Approximate values: calculated results with some random noise added.

With exchange and correlation described by approximate DFT-r2SCAN, the upper limit on E_mig for (0 0 1) in-plane diffusion for Pt_i diffusion in ordered crystalline indium gallium zinc oxide (P2/m, q=+2) is about 1.8 eV.
Approximate DFT-r2SCAN predicts the barrier to migration in the [0 1 0] direction for Ca migration by the interstitial mechanism in Ga2O3 (C2/m, β-phase, charge +2) to be about 0.84 eV.
We report the approximate DFT-r2SCAN binding energy for (La_Ca–V_F)^{×} from La_Ca^{•} + V_F′ (positive means attraction) for the complex formed by La on the Ca site and a missing F atom (La_Ca–V_F) in cubic calcium difluoride (CaF2) (Fm-3m) as 0.99 eV.
We report the approximate DFT-r2SCAN ΔE relative to the closest pair (lowest found, q = +2, d = 5.02 Å) for the complex formed by F on the O site and Nb on the Zr site (F_O–Nb_Zr) in m-zirconium(IV) oxide as about -0.13 eV.
Note on the complex formed by a Ga antisite on the As site and interstitial Li (Ga_As–Li_i) in gallium monoarsenide (GaAs): binding energy for neutral defects (positive means attraction) with approximate DFT-HSE06 is 1.3 eV.
Based on approximate DFT-HSE06, the metastable (-/2-) double acceptor level below the conduction band for P on Si's site next to a vacancy of Zr in ZrSiO4 (I41/amd) (remark: P_Si–v_Zr can rearrange into a lower defect) is estimated at about 4.8 eV.
Using approximate DFT-HSE06, we find that the (+/0) donor level above the valence band for P on Ge's site next to Y on Ge's site in alpha-quartz GeO2 (P3121) is 1.09 eV.
Next is the complex formed by C on the Al site and Ga on the Al site (C_Al–Ga_Al) in corundum (aluminum(III) oxide) (remark: C_Al–Ga_Al(-1) has rearranged away from the named sites), where approximate DFT-r2SCAN puts the (+/-) transition level above the valence band at 4.54 eV.
Turning to the complex formed by Ga on the Si site and Ga on the Si site (Ga_Si–Ga_Si) in zinc-blende Si0.5Ge0.5 (alloy with ordered site occupancy), the approximate DFT-HSE06 binding energy for (Ga_Si–Ga_Si)′′ from Ga_Si′ + Ga_Si′ (positive means attraction) amounts to about -0.19 eV.
Result for vacancy-assisted diffusion of substitutional C on O sites in β-gallium sesquioxide (C2/m, q=0), approximate DFT-HSE06 level, maximum E_saddle among steps that move the dopant: 2.56 eV.
Method: approximate DFT-HSE06; property: metastable (0/-) acceptor level below the conduction band; structure: the complex formed by Al on the Si site and N on the O site (Al_Si–N_O) in zircon (ZrSiO4); value: about 4.45 eV.
With the approximate DFT-HSE06 functional, the binding energy for neutral defects (positive means attraction) for the complex formed by Si on the Zn site and interstitial H (Si_Zn–H_i) in zinc monoxide (ZnO) works out to -0.29 eV.
The binding energy for (P_In–Zn_In)^{•} from P_In^{••} + Zn_In′ (positive means attraction) for the complex formed by a P antisite on the In site and Zn on the In site (P_In–Zn_In) in indium monophosphide (InP), according to approximate DFT-r2SCAN, is about 0.36 eV.
Within approximate r²SCAN+rVV10 with HSE06 band edges, the VBO (WSi2N4 − CaI2) for 1L-CaI2/1L-WSi2N4 (remark: this method failed a lab check: barrier for holes) comes to 1.21 eV.
Approximate DFT-r2SCAN puts the 3D migration energy Em (upper bound) for N_i diffusion in hcp cobalt metal (P63/mmc) at 1.4 eV.
If you need the binding energy for (N_O–V_Zn)^{•••} from N_O^{••••} + V_Zn′ (positive means attraction) for the complex formed by N on the O site and a missing Zn atom (N_O–V_Zn) in monoclinic indium gallium zinc oxide (InGaZnO4) (P2/m, alloy with ordered site occupancy) (remark: N_O–v_Zn(+3) can rearrange into a lower defect; the host may rearrange around N_O–v_Zn(+3); N_O–v_Zn can rearrange into a lower defect; N_O(+4) may not be converged), approximate PBE0 gives 4.9 eV.
In this work, the 3D migration energy barrier Em for H migration by the interstitial mechanism in ZnSe (F-43m, zinc-blende, charge +1) at the approximate DFT-HSE06 level is 0.61 eV.
The (3+/2+) triple donor level above the valence band obtained with approximate DFT-r2SCAN for S on C's site next to interstitial C in 4H-SiC (P63mc) (remark: S_C–C_i(+3) is lower with its parts further apart; the host may rearrange around S_C–C_i(+3); S_C–C_i(+2) is lower with its parts further apart) is about 0.0 eV.
